{"formula": "KTaO3–Ba0.5Pb0.5Zr0.5Ge0.5O3 heterointerface, strained to BaSn0.25Ti0.75O3 (001)", "xc": "an ML model of a dielectric-dependent hybrid+SOC", "remark": "this method failed a lab check", "ΔEc (Ba0.5Pb0.5Zr0.5Ge0.5O3 relative to KTaO3) [eV]": 1.35}
{"formula": "CaSnO3–SrSnO3 heterointerface, strained to LaGaO3 (001)", "xc": "an ML model of a dielectric-dependent hybrid+SOC", "remark": "this method failed a lab check", "ΔEc (SrSnO3 relative to CaSnO3) [eV]": -0.44}
{"formula": "β-Ga2O3–β-Al1.25In0.5Ga0.25O3 heterointerface, strained to β-Al0.25Ga1.75O3 (010)", "xc": "an ML model of a dielectric-dependent hybrid+SOC", "remark": "this method failed a lab check", "ΔEc (β-Al1.25In0.5Ga0.25O3 relative to β-Ga2O3) [eV]": 0.37}
{"formula": "PbZrO3–PbTi0.5Zr0.5O3 heterointerface, strained to K0.5Ag0.5NbO3 (001)", "xc": "an ML model of a dielectric-dependent hybrid+SOC", "remark": "this method failed a lab check", "ΔEc (PbZr0.5Ti0.5O3 relative to PbZrO3) [eV]": 0.02}
{"formula": "PbTi0.25Zr0.75O3–KSb0.5Nb0.5O3 heterointerface, strained to BiScO3 (001)", "xc": "an ML model of a dielectric-dependent hybrid+SOC", "remark": "this method failed a lab check", "ΔEc (KNb0.5Sb0.5O3 relative to PbZr0.75Ti0.25O3) [eV]": -0.12}
{"formula": "β-Al0.5In0.25Ga1.25O3–β-Ga1.5Al0.5O3 heterointerface, strained to β-Al0.75In0.5Ga0.75O3 (010)", "xc": "an ML model of a dielectric-dependent hybrid+SOC", "remark": "this method failed a lab check", "ΔEc (β-Al0.5Ga1.5O3 relative to β-Al0.5In0.25Ga1.25O3) [eV]": 0.20}
{"formula": "β-Ga1.25Al0.75O3–β-Ga0.5Al1.5O3 heterointerface, strained to β-Ga2O3 (010)", "xc": "an ML model of a dielectric-dependent hybrid+SOC", "remark": "this method failed a lab check", "ΔEc (β-Al1.5Ga0.5O3 relative to β-Al0.75Ga1.25O3) [eV]": 0.69}
{"formula": "KNbO3–AgTaO3 heterointerface, strained to KTaO3 (001)", "xc": "an ML model of a dielectric-dependent hybrid+SOC", "remark": "this method failed a lab check", "ΔEc (AgTaO3 relative to KNbO3) [eV]": 0.80}
{"formula": "β-Ga1.25Al0.75O3–β-AlInO3 heterointerface, strained to β-Ga2O3 (−201)", "xc": "an ML model of a dielectric-dependent hybrid+SOC", "remark": "this method failed a lab check", "ΔEc (β-AlInO3 relative to β-Al0.75Ga1.25O3) [eV]": -0.29}
{"formula": "β-Al1.25In0.25Ga0.5O3–β-AlGa0.75In0.25O3 heterointerface, strained to β-Al0.25Ga1.75O3 (010)", "xc": "an ML model of a dielectric-dependent hybrid+SOC", "remark": "this method failed a lab check", "ΔEc (β-AlIn0.25Ga0.75O3 relative to β-Al1.25In0.25Ga0.5O3) [eV]": -0.14}
{"formula": "β-Al0.75Ga1.25O3/β-Al1.5In0.25Ga0.25O3 on β-AlIn0.25Ga0.75O3(−201)", "xc": "an ML model of a dielectric-dependent hybrid+SOC", "remark": "this method failed a lab check", "ΔEc (β-Al1.5In0.25Ga0.25O3 relative to β-Al0.75Ga1.25O3) [eV]": 0.44}
{"formula": "YLu0.75Ga0.25O3–KNbO3 heterointerface, strained to SrGeO3 (001)", "xc": "an ML model of a dielectric-dependent hybrid+SOC", "remark": "this method failed a lab check", "ΔEc (KNbO3 relative to YGa0.25Lu0.75O3) [eV]": -3.47}
{"formula": "β-Al1.5In0.25Ga0.25O3–β-Ga0.75Al1.25O3 heterointerface, strained to β-Al0.75Ga1.25O3 (001)", "xc": "an ML model of a dielectric-dependent hybrid+SOC", "remark": "this method failed a lab check", "ΔEc (β-Al1.25Ga0.75O3 relative to β-Al1.5In0.25Ga0.25O3) [eV]": 0.28}
{"formula": "NaTaO3/PbZr0.25Ge0.75O3 on GdScO3(001)", "xc": "an ML model of a dielectric-dependent hybrid+SOC", "remark": "this method failed a lab check", "ΔEc (PbZr0.25Ge0.75O3 relative to NaTaO3) [eV]": -0.14}
{"formula": "β-Ga1.25Al0.75O3–β-In0.25Al0.75GaO3 heterointerface, strained to β-Al0.5Ga1.5O3 (−201)", "xc": "an ML model of a dielectric-dependent hybrid+SOC", "remark": "this method failed a lab check", "ΔEc (β-Al0.75In0.25GaO3 relative to β-Al0.75Ga1.25O3) [eV]": -0.09}
{"formula": "SrHfO3/CaSn0.5Ge0.5O3 on La0.5Y0.5ScO3(001)", "xc": "an ML model of a dielectric-dependent hybrid+SOC", "remark": "this method failed a lab check", "ΔEc (CaSn0.5Ge0.5O3 relative to SrHfO3) [eV]": -2.19}
{"formula": "Sr0.5Ba0.5HfO3–LaSc0.75Ga0.25O3 heterointerface, strained to SrHfO3 (001)", "xc": "an ML model of a dielectric-dependent hybrid+SOC", "remark": "this method failed a lab check", "ΔEc (LaGa0.25Sc0.75O3 relative to Ba0.5Sr0.5HfO3) [eV]": 0.74}
{"formula": "β-Al1.25Ga0.75O3/β-Al1.5In0.5O3 on β-Al0.25Ga1.75O3(010)", "xc": "an ML model of a dielectric-dependent hybrid+SOC", "remark": "this method failed a lab check", "ΔEc (β-Al1.5In0.5O3 relative to β-Al1.25Ga0.75O3) [eV]": -0.55}
{"formula": "BaTiO3–Ag0.5Na0.5TaO3 heterointerface, strained to SrTiO3 (001)", "xc": "an ML model of a dielectric-dependent hybrid+SOC", "remark": "this method failed a lab check", "ΔEc (Na0.5Ag0.5TaO3 relative to BaTiO3) [eV]": 0.40}
{"formula": "BiSc0.25Ga0.75O3–SrSnO3 heterointerface, strained to PbSnO3 (001)", "xc": "an ML model of a dielectric-dependent hybrid+SOC", "remark": "this method failed a lab check", "ΔEc (SrSnO3 relative to BiGa0.75Sc0.25O3) [eV]": -0.40}
{"formula": "Sr0.5Pb0.5Hf0.25Sn0.75O3–LaSc0.25Al0.75O3 heterointerface, strained to KTaO3 (001)", "xc": "an ML model of a dielectric-dependent hybrid+SOC", "remark": "this method failed a lab check", "ΔEc (LaAl0.75Sc0.25O3 relative to Sr0.5Pb0.5Hf0.25Sn0.75O3) [eV]": 1.35}
{"formula": "Bi0.5La0.5LuO3–PbTiO3 heterointerface, strained to YGa0.25Lu0.75O3 (001)", "xc": "an ML model of a dielectric-dependent hybrid+SOC", "remark": "this method failed a lab check", "ΔEc (PbTiO3 relative to La0.5Bi0.5LuO3) [eV]": -1.35}
{"formula": "PbZrO3–Pb0.5Sr0.5HfO3 heterointerface, strained to Y0.5Bi0.5ScO3 (001)", "xc": "an ML model of a dielectric-dependent hybrid+SOC", "remark": "this method failed a lab check", "ΔEc (Sr0.5Pb0.5HfO3 relative to PbZrO3) [eV]": 0.71}
{"formula": "SrZr0.25Ti0.75O3/LaAl0.5Sc0.5O3 on La0.5Y0.5ScO3(001)", "xc": "an ML model of a dielectric-dependent hybrid+SOC", "remark": "this method failed a lab check", "ΔEc (LaAl0.5Sc0.5O3 relative to SrZr0.25Ti0.75O3) [eV]": 2.50}
{"formula": "BaTi0.25Zr0.75O3–Pb0.5Sr0.5SnO3 heterointerface, strained to Y0.5Bi0.5Al0.25Sc0.75O3 (001)", "xc": "an ML model of a dielectric-dependent hybrid+SOC", "remark": "this method failed a lab check", "ΔEc (Sr0.5Pb0.5SnO3 relative to BaZr0.75Ti0.25O3) [eV]": -0.27}
{"formula": "β-AlGaO3–β-In0.5Al1.5O3 heterointerface, strained to β-Al0.5In0.25Ga1.25O3 (−201)", "xc": "an ML model of a dielectric-dependent hybrid+SOC", "remark": "this method failed a lab check", "ΔEc (β-Al1.5In0.5O3 relative to β-AlGaO3) [eV]": 0.21}
{"formula": "KNb0.5Sb0.5O3/NaSbO3 on PbZr0.25Ti0.75O3(001)", "xc": "an ML model of a dielectric-dependent hybrid+SOC", "remark": "this method failed a lab check", "ΔEc (NaSbO3 relative to KNb0.5Sb0.5O3) [eV]": -1.99}
{"formula": "β-Ga1.5In0.5O3–β-AlGaO3 heterointerface, strained to β-Al1.25Ga0.75O3 (010)", "xc": "an ML model of a dielectric-dependent hybrid+SOC", "remark": "this method failed a lab check", "ΔEc (β-AlGaO3 relative to β-In0.5Ga1.5O3) [eV]": 1.78}
{"formula": "Ag0.5K0.5SbO3–Bi0.5La0.5GaO3 heterointerface, strained to Sr0.5Pb0.5ZrO3 (001)", "xc": "an ML model of a dielectric-dependent hybrid+SOC", "remark": "this method failed a lab check", "ΔEc (La0.5Bi0.5GaO3 relative to K0.5Ag0.5SbO3) [eV]": 2.92}
{"formula": "BaSnO3–SrZrO3 heterointerface, strained to SrZrO3 (001)", "xc": "an ML model of a dielectric-dependent hybrid+SOC", "remark": "this method failed a lab check", "ΔEc (SrZrO3 relative to BaSnO3) [eV]": 2.82}
{"formula": "CaSnO3/Ba0.5Sr0.5HfO3 on BaZrO3(001)", "xc": "an ML model of a dielectric-dependent hybrid+SOC", "remark": "this method failed a lab check", "ΔEc (Ba0.5Sr0.5HfO3 relative to CaSnO3) [eV]": 2.08}
{"formula": "LaSc0.25Al0.75O3–K0.5Na0.5Ta0.25Nb0.75O3 heterointerface, strained to SrTiO3 (001)", "xc": "an ML model of a dielectric-dependent hybrid+SOC", "remark": "this method failed a lab check", "ΔEc (K0.5Na0.5Ta0.25Nb0.75O3 relative to LaAl0.75Sc0.25O3) [eV]": -2.88}